# Approximate values from a learned model for possibly hypothetical materials (not simulated directly)

[ML-DFT (r2SCAN)] BSb [P63mc], (10-10) surface: ionization energy = 4.58 eV
[ML-DFT (r2SCAN)] Ba3Rh4Sb4 [#71], (100) surface plane: vacuum work function = 3.34 eV
[ML-DFT (r2SCAN)] SrY2O4 (strontium yttrate) [#64], (100) surface plane: ionization energy = 4.92 eV
[ML-r²SCAN+rVV10 with HSE06 band edges] Cu(111)/Y2O3(110) interface: Ec − EF at the interface = 2.49 eV